Predictions of a model fitted to DFT for materials that may not exist (not first-principles results)

| Formula | Space group | Theory | Universal anisotropy index (5G_V/GR + KV/KR − 6) |
|---|---|---|---|
| monoclinic Sm2TiSiO7 | P2_1, No. 4 | ML-r²SCAN | 0.37 |
| monoclinic potassium tetrafluoroargentate(II) | - | ML-r²SCAN | 0.52 |
| cubic IrPd7 | Fm-3m, No. 225 | ML-r²SCAN | 0.92 |
| cubic Ce2Hf2MgV2O11 | Fd-3m, No. 227 | ML-r²SCAN+U | 0.041 |
| rhombohedral MgMn4Ni6Ge4 | R-3, No. 148 | ML-r²SCAN | 2.53 |
| monoclinic La8Be4SnPd3O24 | P2_1/c, No. 14 | ML-r²SCAN+U | 0.125 |
| hexagonal Mg4Ru2AlZn | P-6m2, No. 187 | ML-r²SCAN | 0.87 |
| Ca2Pd4ZnGa3 | P-4m2 | ML-r²SCAN | 1.12 |